Estimated by a model fitted to DFT

ML-r2SCAN+rVV10 gives Cmcm ScGe2(021) on Pm-3m HfRu(110) a work of separation of 3.17 J/m².
ML-r2SCAN+rVV10 predicts that hexagonal TaB2(10-11) covered by tetragonal TaO2(110) has a work of separation of 1.54 J/m².
ML-r2SCAN+rVV10 gives monoclinic Y2MoO6(100) covered by cubic SrTiO3(100) a work of separation of 1.49 J/m².
ML-r2SCAN+rVV10 predicts that Al(111) on B-ended MgB2(10−14) (aluminium diboride structure) (remark: this method has passed no lab check, and failed one on pairs that react) has a work of separation of 1.66 J/m².
ML-r2SCAN+rVV10 predicts that tetragonal CuInSe2(101) covered by tetragonal Co2B(211) (remark: this method failed a lab check: work of separation) has a work of separation of 1.6 J/m².
ML-r2SCAN+rVV10 gives hexagonal Tc(10-10) covered by orthorhombic Nb2B3(010) a work of separation of 4.71 J/m².
ML-r2SCAN+rVV10 predicts that monoclinic LaNbO4(010) covered by cubic Ir(100) (remark: this method failed a lab check: work of separation) has a work of separation of 1.13 J/m².
ML-r2SCAN+rVV10 gives face-centered cubic Au(110) covered by trigonal Ti3O(10-11) a work of separation of 4.33 J/m².
ML-r2SCAN+rVV10 predicts that tetragonal Hf3Ge(100) covered by TaN(10-10) [P-6m2] has a work of separation of 3.49 J/m².
ML-r2SCAN+rVV10 predicts that P4/mbm YB4(001) on P43212 Y2Ge2O7(001) (remark: this method failed a lab check: work of separation) has a work of separation of 2.53 J/m².
ML-r2SCAN+rVV10 gives tetragonal BaMoO4(112) covered by cubic SrTiO3(100) a work of separation of 0.83 J/m².
ML-r2SCAN+rVV10 predicts that Hf(0001) in contact with rutile-type IrO2(110) (remark: this method has passed no lab check, and failed one on pairs that react) has a work of separation of 5.67 J/m².
ML-r2SCAN+rVV10 predicts that hexagonal ZrB2(0001) covered by cubic LuRh2(111) has a work of separation of 5.78 J/m².
ML-r2SCAN+rVV10 gives rhombohedral AlF3(11-20) covered by tetragonal FePt(001) (remark: this method failed a lab check: work of separation) a work of separation of 0.71 J/m².
ML-r2SCAN+rVV10 predicts that La(111) in contact with Ti-terminated tetragonal perovskite-type PbTiO3(100) (remark: this method failed a lab check: a work of adhesion's change between two substrates) has a work of separation of 2.4 J/m².
ML-r2SCAN+rVV10 predicts that P63/mmc Ti3Al(10-10) on Fm-3m YP(100) has a work of separation of 2.34 J/m².